amorphous hafnium silicon oxynitride (Hf$_{0.75}$Si$_{0.25}$O$_{1.797}$N$_{0.135}$) | ML-r2SCAN with HSE06's shift (remark: a learned potential made the glass; this method failed a lab check) | predicted Tauc gap: 4.86 eV
NbSn$_6$B$_6$SbO$_{25}$ in P2$_1$/c | ML-r2SCAN | r2SCAN high-frequency relative permittivity: 4.02
Nb$_3$SiSe$_6$ in P6$_3$22, neutral selenium vacancy (V$_{\mathrm{Se}}$), selenium chemical potential at its upper limit | ML-r2SCAN+rVV10 | defect formation enthalpy ΔH$_f$: 3.19 eV
SnSe monolayer/ZrSiS | ML-r2SCAN+rVV10 with HSE06 band edges (remark: this method failed a lab check) | n-type barrier height: 1.33 eV
Hf$_2$Al$_9$Zn$_3$Ni$_4$ in Pm | ML-r2SCAN | predicted band gap: 0.00 eV
amorphous zirconium lanthanum oxynitride (Zr$_{0.95}$La$_{0.05}$O$_{1.008}$N$_{0.645}$) | ML-r2SCAN+rVV10 (remark: a learned potential made the glass) | density: 5.61 g cm⁻³
Cs$_2$LaCeSe$_4$ in P$\bar{3}$m1 | ML-r2SCAN+rVV10 | predicted band gap: 0.92 eV
(015)-oriented Cr$_5$InC$_2$ surface in Immm | ML-r2SCAN | vacuum work function: 4.17 eV
titanium in Im$\bar{3}$m, Zr as a dilute alloying solute | ML-r2SCAN | solution energy E$_{sol}$ (elemental solute reference): 0.40 eV
(312)-oriented Sc$_4$Ag$_4$Se$_7$O surface in C2/c, from the bulk band edges | ML-r2SCAN | valence band maximum below the vacuum level: 5.40 eV
crystalline Ru on amorphous HfSiO4 with 7 O/nm² between them | ML-r2SCAN (remark: a learned potential made the glass) | unrelaxed W$_{ad}$: 0.75 J m⁻²
Pb$_2$S in C2/m | ML-r2SCAN+rVV10 | predicted band gap: 0.00 eV